1. TaSb₃O₁₀ in P1: ML-G0W0 with spin-orbit coupling estimated E_gap 3.88 eV